Ta4Zn4CoIr (R3) by ML-r²SCAN => D(E_F) 0.46 per eV per atom
ordered Al3.5Ga0.5V2Fe (I4/mmm, no. 139) by ML-r²SCAN => D(E_F) 0.40 per eV per atom
Hf5CuTe8 (Cm, no. 8) by ML-r²SCAN => D(E_F) 0.44 per eV per atom
Zn8AgIr2 (P2_12_12, no. 18) by ML-r²SCAN => D(E_F) 0.29 per eV per atom
In3Nb15Y24S4 (Pm, no. 6) by ML-r2SCAN+rVV10 => D(E_F) 0.7 per eV per atom
NbPdPtSi (P4mm) by ML-r²SCAN => D(E_F) 0.54 per eV per atom
CuPd5Zr4 (R-3m, no. 166) by ML-r²SCAN => D(E_F) 0.7 per eV per atom
Zn5Al2 (C2/c) by ML-r²SCAN => D(E_F) 0.28 per eV per atom
NiAuGa6 (P4/mmm, no. 123) by ML-r²SCAN => D(E_F) 0.35 per eV per atom
Fe4Mn4CN3 (Imm2, no. 44) by ML-r²SCAN => D(E_F) 0.40 per eV per atom
Cu4Cr2Nb3 (P4/mbm, no. 127) by ML-r²SCAN => D(E_F) 0.43 per eV per atom
Nb2PdZn3 (P63/mmc) by ML-r²SCAN => D(E_F) 0.65 per eV per atom
GaNiPt2 (Fmmm, no. 69) by ML-r²SCAN => D(E_F) 0.51 per eV per atom
Y3Cu3Ga8 (Immm) by ML-r²SCAN => D(E_F) 0.26 per eV per atom
Au6ZrLa2 (C2/m, no. 12) by ML-r²SCAN => D(E_F) 0.51 per eV per atom
NiLu15Sm2Ge11 (P321, no. 150) by ML-r²SCAN => D(E_F) 0.41 per eV per atom
V2InSn3SbAu4 (P3_121, no. 152) by ML-r²SCAN => D(E_F) 0.39 per eV per atom
Bi2In2Zr5 (Cmce, no. 64) by ML-r2SCAN+rVV10 => D(E_F) 0.70 per eV per atom
Ba2Zr2NbAs24Ru11 (P4/nmm) by ML-r²SCAN => D(E_F) 0.26 per eV per atom
MnCuLaV (F-43m, no. 216) by ML-r²SCAN => D(E_F) 0.7 per eV per atom
Ni2CoGa20ZnY4 (P31m, no. 157) by ML-r²SCAN => D(E_F) 0.30 per eV per atom
In3TiHf7C5 (Cm, no. 8) by ML-r²SCAN => D(E_F) 0.25 per eV per atom
Au2CuPd (P4/mmm, no. 123) by ML-r²SCAN => D(E_F) 0.30 per eV per atom
Pt7Ga (Cmmm) by ML-r²SCAN => D(E_F) 1.0 per eV per atom